Learned estimates of DFT results:

MoF4 (#43) | ML-HSE06 | electronic permittivity 2.5
ZnBeS2 (#122) | ML-r2SCAN | electronic permittivity by r2SCAN 5.2
BiSbP2O6 (P1) | ML-r2SCAN | electronic permittivity 4.0
Ba5Mn5O14 (#1) | ML-HSE06, on the structure from r²SCAN+U | electronic permittivity 4.7